Calculated results with some random noise added

4H-SiC, Sc substituting for Si complexed with Ti substituting for Si / approximate HSE06 / (0/-1) acceptor level above the valence band: 0.36 eV
α-Al₂O₃, Ge substituting for Al complexed with La substituting for Al / approximate HSE06 / (+2/+1) double donor level above the valence band: -0.14 eV
hexagonal La₂O₃ (P3̄m1), Si substituting for La complexed with an interstitial H atom / approximate HSE06 / (0/-2) transition level above the valence band: 4.73 eV
diamond cubic Si (Fd-3m), In on Si's site next to Sn on Si's site / approximate HSE06 / (0/-1) acceptor level above the valence band: -0.27 eV
m-HfO₂, S substituting for O complexed with a missing Hf atom / approximate HSE06 (remark: S_O–v_Hf(0) can rearrange into a lower defect; S_O–v_Hf can rearrange into a lower defect) / (0/-2) transition level above the valence band: 3.11 eV
InP, P-on-In antisite complexed with Zn substituting for In / approximate HSE06 / (0/-1) acceptor level above the valence band: 1.45 eV
C (Fd3̄m), As substitutional complexed with a N substitutional / approximate HSE06 / (+2/+1) double donor level above the valence band: 1.97 eV
GaN, Ca substituting for Ga complexed with In substituting for Ga / approximate HSE06 / (0/-1) acceptor level above the valence band: 0.64 eV
MgO (Fm-3m), vacancy of O next to a vacancy of O / approximate HSE06 / (+4/+3) transition level above the valence band: 1.33 eV
m-ZrO₂, Mg substituting for Zr complexed with N substituting for O / approximate HSE06 (remark: Mg_Zr–N_O(+5) has rearranged away from the named sites; Mg_Zr–N_O(+5) may not be converged) / (+5/+3) transition level above the valence band: 1.61 eV
hexagonal GeO₂, Si substituting for Ge complexed with a missing Ge atom / approximate HSE06 (remark: the host may rearrange around Si_Ge–v_Ge(-2); Si_Ge–v_Ge(-4) may not be converged; Si_Ge–v_Ge can rearrange into a lower defect) / (-2/-4) transition level above the valence band: 4.44 eV
monoclinic Ga₂O₃, Ge substituting for Ga complexed with S substituting for O / approximate HSE06 (remark: Ge_Ga–S_O(+5) may not be converged; the host may rearrange around Ge_Ga–S_O(+5)) / (+5/+3) transition level above the valence band: 0.85 eV
InGaZnO₄ (P2/m), Al substituting for Ga complexed with an interstitial F atom, long-range-ordered alloy / approximate HSE06 (remark: Al_Ga–F_i can rearrange into a lower defect) / (0/-1) acceptor level above the valence band: 0.78 eV